Approximate values: calculated results with some random noise added.

When Bi substituting for Si at the interface between GaP and the Si(001) substrate (1.69×10¹⁴ cm⁻²) is treated with approximate r2SCAN, the ΔE_seg (bulk Si → interface) is about 0.02 eV.
The approximate r2SCAN number for the ΔE_seg (bulk Ge → interface) of Si substituting for Ge at the interface between GaAs and the Ge(110) substrate (1.46×10¹⁴ cm⁻²) is about -0.04 eV.
The predicted ΔE_seg (bulk Si → interface) for interstitial F at the GaP/Si(001) interface (1.69×10¹⁴ cm⁻²), using approximate HSE06, is -0.3 eV.
For the impurity segregation energy (interface minus bulk GaSb) of Te in place of Sb at the interface of InAs on GaSb(001) (1.33×10¹⁴ per cm²), approximate r2SCAN yields about -0.15 eV.
The approximate HSE06 value of the impurity segregation energy (interface minus bulk GaAs) for F as an interstitial at the interface of In0.5Ga0.5P on GaAs(001) (1.56×10¹⁴ per cm²) is -0.27 eV.
What does approximate HSE06 give for the ΔE_seg (bulk Si → interface) of F as an interstitial at the interface of Si0.75Ge0.25 on Si(001) (1.69×10¹⁴ per cm²) (remark: the alloy is an ordered stand-in)? about -0.03 eV.
The approximate r2SCAN functional places the ΔE_seg (bulk Si → interface) for S in place of Ge or Si at the interface of Si0.5Ge0.5 on Si(001) (1.69×10¹⁴ per cm²) (remark: the alloy is an ordered stand-in) at about -0.04 eV.
